Estimates, from a fitted model

Columns: ML-estimated workfunction [eV]; ML-estimated total thermal conductivity [W/m·K]; ML-estimated energy of formation [eV/atom]; ML-estimated average atomic volume [Å³ per atom]; ML-estimated bulk modulus [GPa]
Ga4Te3 (Pnnm) | 4.7 1.65 -0.39 27 35.6
Sb5S6 | 5.0 1.23 -0.29 25 25.5
Tb2CdSi2 | 3.7 15.7 -0.73 21 86
La0.19Sr0.81C6 | 3.4 33.0 -0.08 11.6 109
CsCu2As2 | 2.0 7.8 -0.32 24 31.7
Zr2O | 3.6 20.9 -2.00 15.8 164
PtMnO2 | 4.9 71 -1.38 11.8 187
La0.14Sr0.86B6 | 2.8 17.7 -0.46 10.6 163